Neural-network predictions for materials that may not exist (not first-principles results).

ML-r²SCAN+rVV10 run on tetragonal CoYAcSrSi3 (P4/nmm, tetragonal) finished: maximum local magnetic moment = 0.8 Bohr magnetons
ML-r²SCAN+U+rVV10 run on triclinic Mo3NiF20 (P-1, triclinic) finished: maximum local magnetic moment = 1.7 Bohr magnetons
ML-DFT (r2SCAN) run on La3AlO5 (P4/mmm) finished: vibrational contribution to the free energy at 100 K = 52 meV atom⁻¹
ML-DFT (r2SCAN) run on orthorhombic PdAuRuY (Pmmm, orthorhombic) finished: CIELAB lightness L* = 78
ML-DFT (r2SCAN) run on YMg3Sb2Pd2 (Cm) finished: single-crystal elastic constant C66 = 32 GPa
ML-DFT (r2SCAN) run on GdNb31C31H (C2/m) finished: total magnetic moment per atom = 0.00 μB/atom
ML-DFT (r2SCAN) run on Y2Zn2Ag2Ge2NO (P4/nmm) finished: maximum plasma energy ħω_p = 4.3 eV
ML-DFT (r2SCAN) run on trigonal BiGeSbO6 (P-31c, trigonal) finished: hole polaron binding energy = 139 meV
ML-r²SCAN+rVV10 run on Cs2Cu3Se4 (Ibam) finished: Θ_D = 169 K
ML-DFT (r2SCAN) run on monoclinic Sr4Rb3CsP4O16 (P2_1/c, monoclinic) finished: polaronic electron mass = 1.1 m0
ML-r²SCAN+rVV10 run on tetragonal SnOF2 (P4/nmm, tetragonal) finished: E_coh = 4.3 eV per atom
ML-r²SCAN shifted to the HSE06 gap run on monoclinic Pt4SrAs6 (C2/c, monoclinic) finished: photon energy at which the direct absorption coefficient reaches 1 μm⁻¹ = 0.9 eV